Surrogate-model predictions

Crystal  Symmetry  Case  Functional  Remark  Result
α-quartz SiO2  -  nearest-neighbor pair of interstitial K and Sn substituting for Si  ML-predicted HSE06  shallow levels aren't counted  position of the +1/-1 level above the VBM 4.98 eV
tetragonal ZrO2  -  interstitial S atoms [+2]  ML-estimated r2SCAN  -  migration barrier 1.5 eV
zinc-blende GaAs  -  Ca-on-Ga substitution adjacent to interstitial As  ML-predicted HSE06  -  charge-conserving binding energy for Ca_Ga(-1) + As_i(+2) → Ca_Ga–As_i(+1) 0.95 eV
silicon-I  -  defect pair of a Ge substitutional and the vanadium interstitial  ML-estimated HSE06  shallow levels aren't counted  charge-state transition level (+/0) referenced to the VBM 1.01 eV
TaN  P-6m2  Ti_N + V_N complex, WC-type  surrogate r2SCAN  -  migration enthalpy 4.63 eV
HfZrO4  Pc  Ga substituting for Hf adjacent to the Lu_Zr substitutional defect, an ordered alloy  ML-HSE06  -  binding energy (positive if they attract) (Ga_Hf(-3) + Lu_Zr(-1) → Ga_Hf–Lu_Zr(-4)) -0.3 eV
θ-Al2O3  -  single Cl interstitial in the first coordination shell of Ga substituting for Al  surrogate HSE06  shallow levels aren't counted  transition level above valence band (0/-1) 3.9 eV
hexagonal La2O3  -  Sc on the La sublattice directly beside one Se atom in place of a host O atom  surrogate HSE06  shallow levels aren't counted  (0/-1) level measured from the valence band maximum 5.07 eV